Q: What does ML-r2SCAN+rVV10 give for monoclinic CoGa₁₅Bi₈P₈ [C2]?
A: The plasma frequency is 1.23 eV.

Task: estimate the ML-DFT (r2SCAN) result for triclinic HfY₃Nb [P1̄].
Answer: plasma frequency 1.98 eV

Task: estimate the ML-DFT (r2SCAN) result for hexagonal PuMo₄B [P6/mmm].
Answer: plasma frequency 3.23 eV

Task: estimate the ML-DFT (r2SCAN) result for hexagonal Ti₂Fe₃Sn [P6₃/mmc].
Answer: plasma frequency 2.57 eV